# A fitted model's guesses (not calculations)

ML-DFT (r2SCAN) run on Sr₃Zr₂Sn₄O₁₅ (Cmme) finished: electronic permittivity = 3.75
ML-r2SCAN+rVV10 run on V₃Ag₁₃SbTe₇ (P3̄m1) finished: formation energy = -0.10 eV/atom
ML-DFT (r2SCAN) run on Ga3Y on amorphous ZrO2 (remark: a learned potential made the glass) finished: unrelaxed work of separation = 1.94 J/m²
ML-r2SCAN with hybrid band edges run on 4H-SiC channel with a Ta₀.₉Pr₀.₁O₂.₄ dielectric (remark: a learned potential made the glass; this method failed a lab check; 4f levels left out) finished: electron barrier = 0.36 eV
ML-DFT (r2SCAN) run on MgNi₂Au₉ (P4/mmm) finished: predicted band gap = 0.00 eV
ML-r2SCAN+rVV10 run on bilayer NbSe4I (remark: this method failed a lab check) finished: work of separation = 0.269 J/m²
ML-HSE06+SOC run on In₀.₅₆₂₅Al₀.₄₃₇₅As–AlAs heterointerface, coherently strained to (001)-oriented In₀.₅Al₀.₅As (remark: this method failed a lab check) finished: hole barrier from the first layer into the second = 0.17 eV
ML-r2SCANh run on BiTa₇O₁₉ (P6̄c2) finished: static dielectric constant = 50.6